ML-r2SCAN+rVV10 gives rhombohedral NbBSe in R-3m a ΔEf of -0.91 eV atom⁻¹.
ML-HSE06 predicts that Si3Ge3Se8 in P4nc has a predicted band gap of 1.50 eV.
ML-r2SCAN+rVV10 gives the orthorhombic GaAsSe (101) surface in Pnma a VBM depth below vacuum of 5.36 eV.
ML-HSE06 predicts that rhombohedral Ag3ScCl6 in R-3 has a predicted band gap of 4.25 eV.
ML-r2SCAN gives Ni2Si on ZnO(000-1) a γ_int of 0.46 J/m².
ML-r2SCAN with HSE06 band edges predicts that the F_S defect in rhombohedral Ge3Ir2S3 in R-3 (remark: further charges may be stable) has a (0/-1) charge transition level above the VBM of 0.98 eV.
ML-r2SCAN predicts that BaPdO2 in Cmcm has a predicted band gap of 1.02 eV.
ML-r2SCAN predicts that largely disordered Zr3Tc on a-HfSiO4 (remark: a learned potential made the glass) has an unrelaxed work of separation of 3.07 J/m².
ML-r2SCAN+rVV10 with HSE06 band edges gives monoclinic As2Se3(010)/orthorhombic SnS(100) a valence band offset of As2Se3 with respect to SnS of -0.88 eV.
ML-r2SCAN+U gives the rhombohedral KNa2AlO3 (11-20) surface in R-3m (from the bulk band edges) a VBM depth below vacuum of 3.43 eV.
ML-r2SCAN gives Li2HgSiTe4 in I-42m a predicted band gap of 1.18 eV.
ML-r2SCAN with HSE06 band edges predicts that Ta vacancy in Ta2Ni3Se8 in Pbam (remark: further charges may be stable) has a (+1/0) charge transition level above the VBM of 0.43 eV.
ML-r2SCAN+rVV10 with HSE06 band edges gives Sr(111) in contact with KMgF3(110) (cubic perovskite structure) a barrier height ΦBn of 1.78 eV.
ML-r2SCAN gives the interface between Li and AlGaAs2(110) a γ_int of -2.65 J/m².
ML-HSE06 gives cubic Rb2NpCl6 in Fm-3m a predicted band gap of 3.56 eV.
ML-r2SCAN gives the (210) surface of LiMnNiAl in F-43m a vacuum work function of 3.66 eV.
ML-r2SCAN gives cubic LaScAg2 in Fm-3m a ΔEf of -0.19 eV atom⁻¹.
ML-r2SCAN predicts that the monoclinic platinum(IV) sulfide (10-1) surface in P21/c (from the bulk band edges) has a VBM depth below vacuum of 6.09 eV.
ML-r2SCAN gives hexagonal RhCu6Au2 in P6/mmm a plasma frequency of 5.18 eV.
ML-r2SCAN predicts that the monoclinic AgTiSe2 (100) surface in P21/m has a specific surface energy of 0.34 J/m².
ML-r2SCAN gives the hexagonal YHf2B6 (0001) surface in P6/mmm a r²SCAN adsorption energy of H of -1.20 eV.
an ML model of a dielectric-dependent hybrid with spin–orbit coupling gives the β-(Al0.375Ga0.625)2O3–β-Al0.25In0.25Ga1.5O3 heterointerface, strained to β-AlIn0.5Ga0.5O3 (−201) (remark: this method failed a lab check) a conduction band offset of β-Al0.25In0.25Ga1.5O3 with respect to β-Al0.75Ga1.25O3 of -0.41 eV.
ML-r2SCAN+rVV10 gives NbBZrOxNy glass (Nb:B:Zr = 65:18:17, O:N = 70:30) (remark: a learned potential made the glass) an E_form of -2.38 eV atom⁻¹.
ML-r2SCAN gives the monoclinic Rb2CdSnS4 (100) surface in C2/c a specific surface energy of 0.24 J/m².